Throughout this document, values are a machine-learned model's estimates of what the named functional would produce, not calculations or measurements. Some random noise has been added.

As for the Cr interstitial as a nearest neighbour of the Co interstitial in HfZrO4 (Pc), the pair binding energy (energy of the isolated neutral defects minus that of the neutral pair) with surrogate HSE06 comes out at about 0.9 eV.
For one Ga atom in place of a host Si atom placed at the Er (hcp)-on-Si(111) interface (remark: an idealized interface), surrogate r2SCAN gives the segregation energy (minimum dopant energy over interface sites minus its energy within the semiconductor) as -0.96 eV.
For the Al-on-Si substitution in the first coordination shell of Ba on the Ge sublattice in SiGe (F-43m), surrogate HSE06 gives the neutral-pair binding energy (positive when the pair is more stable than its separate neutral parts) as 0.6 eV.
Method: surrogate r2SCAN; property: minimum segregation energy (interface minus semiconductor interior, at the most favourable site); structure: the Cr3Ge/SiGe(001) heterointerface hosting interstitial Na (remark: an idealized interface); value: about -2.1 eV.
Modelling TiAl(101) deposited over 12.7 atoms/nm² of Cl on TaN-ended Ta2N(11-21) (ε-Fe2N structure) (remark: not checked against measurements) with surrogate r2SCAN, one finds that the work of separation (relaxed separated slabs minus the joined interface, per unit area, with the impurity on its preferred side) is 1.07 J/m2.
If you need the neutral complex binding energy for a defect pair in zinc-blende BAs with one Mo atom in an interstitial position next to a single Be atom replacing B, surrogate HSE06 gives 2.4 eV.
Q: What is the surrogate HSE06 binding energy (drop in energy from two distant neutral defects to one neutral pair) for Hf at an interstitial site directly beside the Pt_Ga substitutional defect in zinc-blende GaP? A: 1.72 eV.
